Machine-learned estimates follow: all values approximate what the named method would give, and none is a calculation or measurement. Some random noise has been added.

Density functional theory with estimated HSE06 puts the neutral binding energy (referenced to the two isolated neutral defects, positive if pairing is favoured) for one Mn atom in an interstitial position paired with S occupying one O site at nearest-neighbour distance in quartz-type GeO2 at 0.1 eV.
[estimated r2SCAN] The impurity-modified work of separation for In(101) on aluminium diboride-type ScB2(10-11) with O at a coverage of 0.56 ML between them (remark: not checked against measurements) is 0.9 J/m2.
We consider Sb(0001)/MnP-type NiSi(111) with 13.2 atoms of Cr per square nanometre between film and substrate (remark: not checked against measurements), for which the estimated r2SCAN relaxed interfacial work of separation is 2.15 J/m2.
The predicted pairwise binding energy for Ba substituting for Al immediately neighbouring a vacant Al site in Al2O3 (C2/m) (remark: all defects neutral), using estimated HSE06, is 3.5 eV.
The short answer is that the estimated HSE06 pairing energy (isolated neutral defects minus neutral pair, positive if bound) for germanium with a single B interstitial sitting right next to an interstitial N atom is about 3.4 eV.
Estimated HSE06 puts the neutral-pair binding energy (positive when the pair is more stable than its separate neutral parts) for SiGe, ordered as zinc blende (the real alloy is random) containing Co on the Si sublattice and substitutional S on the Ge site as nearest neighbours at 2.51 eV.
In estimated HSE06, the pair stabilization energy (energy saved by combining two neutral defects into a neutral complex) associated with cubic BN in which an empty B lattice site has captured an extra N atom between lattice sites is 7.0 eV.
Method: estimated r2SCAN+rVV10; property: impurity-modified work of separation; structure: the TiN(001)/MgO(110) (rock salt structure) stack with an amount of H equivalent to 0.56 ML between the layers (remark: this method failed a lab check: a work of adhesion's change between two substrates); value: about 0.8 J/m².
The interfacial work of separation obtained with estimated r2SCAN for W(110) in contact with rhombohedral perovskite-type LaAlO3(11-20) across an interface containing an amount of N equivalent to 1/4 ML (remark: not checked against measurements) is 1.5 J/m².
If you need the relaxed adhesion energy (work per area to split the interface, minimized over which surface keeps the impurity) for Sn(100) bonded to ruthenium diboride-type RuB2(110) with an amount of F equivalent to 0.83 ML in between (remark: not checked against measurements), estimated r2SCAN gives 0.1 J/m².
For an interstitial Cu atom at the LaSi2/Ge(001) interface (remark: an idealized interface), the dopant segregation energy expected from estimated r2SCAN is -2.65 eV.
Within estimated HSE06, the pairing energy (isolated neutral defects minus neutral pair, positive if bound) for substitutional La on the Si site and the Cl_C substitutional defect side by side in 3C-SiC comes to 3.0 eV.
The predicted binding energy (cost of moving the two defects far apart, all species neutral) for the 1NN complex of a single Hf interstitial with Sc substituting for Ga in GaN (P63mc), using estimated HSE06, is 0.93 eV.
What does estimated HSE06 give for the pair binding energy (energy of the isolated neutral defects minus that of the neutral pair) of an extra Ni atom on the monolayer adjacent to one C atom in place of a host Se atom in monolayer MoSe2? 2.68 eV.
System: the nearest-neighbour pair of Re substituting for Te and an adsorbed Cr atom in monolayer MoTe2; functional: estimated HSE06; binding energy (neutral pair relative to its separate neutral parts, positive if bound): about 0.9 eV.
For the defect in Si made by adding a single Sc interstitial to a single SeV defect (remark: all defects neutral), estimated HSE06 gives the incremental interstitial binding energy as 3.2 eV.
